ML-r2SCAN predicts that the (10-14) surface of B2CHf2 (#194) has a work function φ of 3.91 eV.
ML-r²SCAN on a learned potential's paths gives Cu migration by the vacancy mechanism in Cu2MgSiS4 (Pmn21) (charge: 1, path: the easiest) a migration energy of 0.84 eV.
ML-r²SCAN+rVV10 gives a dilute Cu solute in As (R-3m) a solution energy relative to the elemental solute of 0.91 eV.
ML-r²SCAN+rVV10 predicts that glassy Si–Ba–O–N (24.2 at.% Si, 15.5 at.% Ba, 53.1 at.% O and 7.2 at.% N) (remark: a learned potential made the glass) has a modulus of elasticity in tension of 61 GPa.
ML-r2SCAN gives NbSi6V2 (#21) a ħω_p of 2.89 eV.
ML-r2SCAN predicts that PrMnBe5Ni7 (P2) (remark: 4f levels left out) has a predicted band gap of 0.00 eV.
ML-r2SCAN gives crystalline PtAlN2 on amorphous ZrO2 (remark: a learned potential made the glass) a W_sep (unrelaxed) of 2.65 J/m2.
ML-r²SCAN+rVV10 predicts that Br8H2PuRb (#225) has a hole effective mass of 3.5 m_e.